Note: every value here is a machine-learned estimate of the named method's result; none was calculated or measured. Some random noise has been added.

Estimated relaxed separation work for copper(001) deposited over an amount of chlorine equivalent to 0.44 ML on FeSi-type cobalt monosilicide (110) (remark: not checked against measurements) (estimated r2SCAN): 0.0 J/m^2.
Using estimated HSE06, we find that the total cluster binding energy for the vacancy-dopant cluster Be3BV in silicon (remark: all defects neutral) is 4.74 eV.
Within estimated r2SCAN, the work of separation for the gold(001)/anti-CdI2-type diniobium carbide (01-12) stack with a sheet density of 4.3e14 oxygen atoms per cm² between the layers (remark: not checked against measurements) comes to 0.9 J/m^2.
Here the relaxed separation energy per unit area for chromium(110) on CrB-type niobium monoboride (111) with boron at an areal density of 3.2 nm^-2 where the two meet (remark: this method has passed no lab check, and failed one on pairs that react) is given by estimated r²SCAN+rVV10 as about 4.7 J/m^2.
In this work, the pair binding energy for neutral pair from neutral constituents (isolated defects minus complex) for a tellurium atom occupying an oxygen lattice site next to an interstitial platinum atom in cassiterite (stannic oxide) at the estimated HSE06 level is 1.6 eV.
The estimated r2SCAN functional places the impurity-modified work of separation for the interface between copper(001) and MnP-type nickel monosilicide (011) containing hydrogen impurities at 2.3e14 cm⁻² (remark: not checked against measurements) at about 2.1 J/m^2.
The relaxed work of separation that estimated r2SCAN assigns to ruthenium aluminide (110) on CrB-type niobium monoboride (111) with carbon at a coverage of 1/3 ML trapped beneath the film (remark: not checked against measurements) is 3.6 J/m^2.
